At the ML-r2SCAN+rVV10 with HSE06 band edges level, the tetragonal ScVO4(101)/orthorhombic CsPbBr3(010) heterojunction shows a valence band lineup (ScVO4 measured from CsPbBr3) of -2.7 eV.
At the ML-r2SCAN+rVV10 with HSE06 band edges level, the cubic BaF2(111)/monoclinic HfO2(11-1) heterojunction shows a valence band lineup (BaF2 measured from HfO2) of -2.7 eV.
At the ML-r2SCAN+rVV10 with HSE06 band edges level, the orthorhombic Al4CO4(010)/cubic C(100) heterojunction shows a valence band lineup (Al4CO4 measured from C) of -1.7 eV.
According to ML-r2SCAN+rVV10 with HSE06 band edges, the cubic ZnS(110)/hexagonal InGaO3(11-20) heterojunction has a valence band lineup (ZnS measured from InGaO3) of 1.7 eV.
According to ML-r2SCAN+rVV10 with HSE06 band edges, the trigonal MgBr2(0001)/rhombohedral Cs2S(0001) heterojunction has a valence band lineup (MgBr2 measured from Cs2S) of -4.8 eV.
At the ML-r2SCAN+rVV10 with HSE06 band edges level, the rhombohedral MoS2(0001)/rhombohedral GeSb2Te4(0001) heterojunction shows a valence band lineup (MoS2 measured from GeSb2Te4) of -0.9 eV.
At the ML-r2SCAN+rVV10 with HSE06 band edges level, the ferroelectric orthorhombic ZrO2(110)/trigonal MgAl2C2(0001) heterojunction shows a valence band lineup (ZrO2 measured from MgAl2C2) of -3.7 eV.
At the ML-r2SCAN+rVV10 with HSE06 band edges level, the tetragonal PrOCl(001)/tetragonal Sr2TiO4(001) heterojunction (remark: 4f levels left out) shows a valence band lineup (PrOCl measured from Sr2TiO4) of -3.1 eV.
At the ML-r2SCAN+rVV10 with HSE06 band edges level, the monoclinic Ba2Bi2O5(100)/Lu2O2S(01-11) (P-3m1) heterojunction shows a valence band lineup (Ba2Bi2O5 measured from Lu2O2S) of -0.3 eV.
According to ML-r2SCAN+rVV10 with HSE06 band edges, R-3m Ba2NF(10-14) on R-3m YOF(0001) has a valence band lineup (Ba2NF measured from YOF) of 4.5 eV.
At the ML-r2SCAN+rVV10 with HSE06 band edges level, P4mm BaTiO3(100) on I-42m Cu2CdSiTe4(001) shows a valence band lineup (BaTiO3 measured from Cu2CdSiTe4) of -2.3 eV.
According to ML-r2SCAN+rVV10 with HSE06 band edges, the cubic Sc2O3(100)/cubic Ge(100) heterojunction has a valence band lineup (Sc2O3 measured from Ge) of -3.8 eV.